Surrogate-model predictions

[surrogate r2SCAN+rVV10] P63/mmc BaAgP(11-20)/R-3m RbLaS2(0001): work of separation = 0.51 J/m²